Estimates, from a fitted model

# ML-estimated average volume per atom [Å³]; ML-estimated Debye temperature [K]; ML-estimated bulk modulus B [GPa]; ML-estimated thermal conductivity [W/(m K)]
K2ZnBi2S5, 26.6 200 29.4 0.63
Ca2Si3Pd, 20.7 384 70 16.7
Al3F3K14O15P2, 16.63 360 44.9 1.00
CaTm2Ag2Se5 (calcium thulium silver selenide), 24.2 213 56 0.91
Dy2ReO5 (dysprosium rhenium oxide), 13.00 406 171 3.11
NiC5N8H6, 11.21 373 20.7 3.54
In4PbTe3 (indium lead telluride), 29.9 148 37.3 7.9
Cs6Zn2CuCl12 (cesium zinc copper chloride), 32.2 145 15.2 0.60
Bi5GaSe9 (bismuth gallium selenide), 27.6 170 45.0 0.57
Rb2WO6H4, 14.33 211 22.4 0.88
NaHoBeF6, 12.44 364 61 2.49
Fe-Mo compound FeMo3 (Pm-3n, #223), 14.60 426 252 15.1
P63mc SrGdZn3GaO7, 13.32 385 124 3.53
Cs0.94Mn0.06F (cesium manganese fluoride), 27.1 166 24.4 0.60
MgMo4H6C4O2, 9.46 453 98 5.6
H2Br2I6ClF, 31.1 109 10.3 0.61
CsDyH2C1.9Na0.1SO9, 13.49 287 34.1 1.18
V4H8NClO2F2, 9.70 444 49.9 2.34
SrZnAs (strontium zinc arsenide), 24.6 268 52 2.45
Pr-Ga-Ag compound PrGaAg2, 20.7 180 74 15.3
KH13 (potassium hydride), 12.39 195 2.65 2.86
ordered Ba0.25Ca0.75TiO3 (Pm, #6), 11.67 570 164 2.76
C5H10Ta2O7Cl2, 11.96 239 14.3 1.99
SrSe3, 26.2 215 37.0 1.16